## In0.125Al0.1875Ga0.6875N–Ga0.375Al0.625N heterointerface on a (0001) GaN substrate
ML-HSE06 with spin–orbit coupling results
remark: this method failed a lab check
hole barrier from In0.125Al0.1875Ga0.6875N into Al0.625Ga0.375N: 0.39 eV

## In0.3125Al0.6875As0.1875Sb0.8125–In0.1875Al0.8125As0.25Sb0.75 heterointerface on a (001) InP0.8125Sb0.1875 substrate
ML-HSE06 with spin–orbit coupling results
remark: this method failed a lab check
hole barrier from In0.3125Al0.6875As0.1875Sb0.8125 into In0.1875Al0.8125As0.25Sb0.75: 0.16 eV

## Al0.3125In0.6875P–Cd0.875Hg0.125Te heterointerface on a (001) GaAs substrate
ML-HSE06 with spin–orbit coupling results
remark: this method failed a lab check
hole barrier from In0.6875Al0.3125P into Hg0.125Cd0.875Te: -1.15 eV

## GaAs0.375Sb0.625/InAs0.625P0.375 on Hg0.25Cd0.75Se(110)
ML-HSE06 with spin–orbit coupling results
remark: this method failed a lab check
hole barrier from GaAs0.375Sb0.625 into InAs0.625P0.375: 0.59 eV

## GaSb–Al0.3125Ga0.6875As0.625Sb0.375 heterointerface on a (001) InAs substrate
ML-HSE06 with spin–orbit coupling results
remark: this method failed a lab check
hole barrier from GaSb into Al0.3125Ga0.6875As0.625Sb0.375: 0.27 eV

## Mg0.0625Zn0.9375Te–Ga0.625Al0.375Sb heterointerface on a (001) GaSb substrate
ML-HSE06 with spin–orbit coupling results
remark: this method failed a lab check
hole barrier from Zn0.9375Mg0.0625Te into Al0.375Ga0.625Sb: -0.64 eV

## In0.125Al0.875As0.8125P0.1875–GaP heterointerface on a (001) GaAs substrate
ML-HSE06 with spin–orbit coupling results
remark: this method failed a lab check
hole barrier from In0.125Al0.875As0.8125P0.1875 into GaP: -0.25 eV

## Al0.5Ga0.5As0.4375P0.5625–Zn0.6875Cd0.3125S0.8125Se0.1875 heterointerface on a (001) ZnSe substrate
ML-HSE06 with spin–orbit coupling results
remark: this method failed a lab check
hole barrier from Al0.5Ga0.5As0.4375P0.5625 into Zn0.6875Cd0.3125S0.8125Se0.1875: 0.92 eV

## Al0.0625Ga0.9375As0.1875Sb0.8125–InAs heterointerface on a (110) InAs substrate
ML-HSE06 with spin–orbit coupling results
remark: this method failed a lab check
hole barrier from Al0.0625Ga0.9375As0.1875Sb0.8125 into InAs: 0.53 eV

## Cd0.5Zn0.5Se–AlSb0.5625As0.4375 heterointerface on a (001) InP substrate
ML-HSE06 with spin–orbit coupling results
remark: this method failed a lab check
hole barrier from Zn0.5Cd0.5Se into AlAs0.4375Sb0.5625: -1.04 eV

## GaSb0.625As0.375–Zn0.5Mg0.5Se0.5Te0.5 heterointerface on a (001) ZnTe substrate
ML-HSE06 with spin–orbit coupling results
remark: this method failed a lab check
hole barrier from GaAs0.375Sb0.625 into Zn0.5Mg0.5Se0.5Te0.5: 1.29 eV

## Mg0.375Zn0.625S–Ge heterointerface on a (001) InP substrate
ML-HSE06 with spin–orbit coupling results
remark: this method failed a lab check
hole barrier from Zn0.625Mg0.375S into Ge: -2.06 eV

## Cd0.0625Zn0.9375Se–Ge heterointerface on a (001) Si0.5Ge0.5 substrate
ML-HSE06 with spin–orbit coupling results
remark: this method failed a lab check
hole barrier from Zn0.9375Cd0.0625Se into Ge: -1.45 eV

## Al0.875In0.125Sb–Si0.46875Ge0.40625Sn0.125 heterointerface on a (001) Ge substrate
ML-HSE06 with spin–orbit coupling results
remark: this method failed a lab check
hole barrier from In0.125Al0.875Sb into Si0.46875Ge0.40625Sn0.125: 0.34 eV

## Si–Ge0.0625Si0.9375 heterointerface on a (001) Si substrate
ML-HSE06 with spin–orbit coupling results
remark: this method failed a lab check
hole barrier from Si into Si0.9375Ge0.0625: -0.06 eV

## InP0.4375As0.5625–InP heterointerface on a (001) GaSb substrate
ML-HSE06 with spin–orbit coupling results
remark: this method failed a lab check
hole barrier from InAs0.5625P0.4375 into InP: 0.13 eV

## In0.375Ga0.625As0.5P0.5–AlP0.25As0.75 heterointerface on a (001) InP substrate
ML-HSE06 with spin–orbit coupling results
remark: this method failed a lab check
hole barrier from In0.375Ga0.625As0.5P0.5 into AlAs0.75P0.25: 0.36 eV

## Al0.0625In0.9375P–MgTe0.125Se0.875 heterointerface on a (001) InP substrate
ML-HSE06 with spin–orbit coupling results
remark: this method failed a lab check
hole barrier from In0.9375Al0.0625P into MgSe0.875Te0.125: 0.84 eV

## GaP0.375Sb0.625/AlAs0.875Sb0.125 on Zn0.625Cd0.375Se(001)
ML-HSE06 with spin–orbit coupling results
remark: this method failed a lab check
hole barrier from GaP0.375Sb0.625 into AlAs0.875Sb0.125: 0.81 eV

## AlSb0.125As0.875–In0.1875Al0.75Ga0.0625As0.6875Sb0.3125 heterointerface on a (001) GaAs substrate
ML-HSE06 with spin–orbit coupling results
remark: this method failed a lab check
hole barrier from AlAs0.875Sb0.125 into In0.1875Al0.75Ga0.0625As0.6875Sb0.3125: -0.50 eV

## In0.25Ga0.75As/Ga0.8125Al0.1875Sb on GaAs(001)
ML-HSE06 with spin–orbit coupling results
remark: this method failed a lab check
hole barrier from In0.25Ga0.75As into Ga0.8125Al0.1875Sb: -0.96 eV

## Ge0.28125Si0.71875–Ge heterointerface on a (001) Si substrate
ML-HSE06 with spin–orbit coupling results
remark: this method failed a lab check
hole barrier from Si0.71875Ge0.28125 into Ge: -0.77 eV

## Zn0.9375Mg0.0625S0.6875Te0.3125–Ge0.03125Si0.96875 heterointerface on a (001) Si0.25Ge0.75 substrate
ML-HSE06 with spin–orbit coupling results
remark: this method failed a lab check
hole barrier from Zn0.9375Mg0.0625S0.6875Te0.3125 into Si0.96875Ge0.03125: -0.46 eV

## In0.1875Al0.625Ga0.1875As–GaSb0.8125As0.1875 heterointerface on a (110) In0.125Ga0.875P substrate
ML-HSE06 with spin–orbit coupling results
remark: this method failed a lab check
hole barrier from In0.1875Al0.625Ga0.1875As into GaAs0.1875Sb0.8125: -1.28 eV

## In0.25Al0.75As0.4375Sb0.5625–InP heterointerface on a (001) InAs substrate
ML-HSE06 with spin–orbit coupling results
remark: this method failed a lab check
hole barrier from In0.25Al0.75As0.4375Sb0.5625 into InP: 0.36 eV

## In0.75Ga0.25P/In0.25Al0.75As on InP(001)
ML-HSE06 with spin–orbit coupling results
remark: this method failed a lab check
hole barrier from In0.75Ga0.25P into In0.25Al0.75As: -0.04 eV

## Al0.5In0.5Sb–Al0.375In0.625Sb heterointerface on a (001) CdTe substrate
ML-HSE06 with spin–orbit coupling results
remark: this method failed a lab check
hole barrier from In0.5Al0.5Sb into In0.625Al0.375Sb: -0.04 eV

## In0.5625Al0.4375As0.4375Sb0.5625–Ga0.9375In0.0625Sb heterointerface on a (001) InAs substrate
ML-HSE06 with spin–orbit coupling results
remark: this method failed a lab check
hole barrier from In0.5625Al0.4375As0.4375Sb0.5625 into In0.0625Ga0.9375Sb: -0.41 eV

## Ge0.03125Si0.96875–Ge0.5625Si0.4375 heterointerface on a (001) Si0.34375Ge0.65625 substrate
ML-HSE06 with spin–orbit coupling results
remark: this method failed a lab check
hole barrier from Si0.96875Ge0.03125 into Si0.4375Ge0.5625: -0.26 eV

## MgTe0.25Se0.75–GaSb0.75As0.25 heterointerface on a (001) InP substrate
ML-HSE06 with spin–orbit coupling results
remark: this method failed a lab check
hole barrier from MgSe0.75Te0.25 into GaAs0.25Sb0.75: -1.80 eV

## Ga0.1875In0.8125As–Ga0.0625In0.9375As heterointerface on a (001) InAs substrate
ML-HSE06 with spin–orbit coupling results
remark: this method failed a lab check
hole barrier from In0.8125Ga0.1875As into In0.9375Ga0.0625As: 0.04 eV

## Al0.0625Ga0.9375As0.3125P0.6875/AlP on GaAs(001)
ML-HSE06 with spin–orbit coupling results
remark: this method failed a lab check
hole barrier from Al0.0625Ga0.9375As0.3125P0.6875 into AlP: 0.69 eV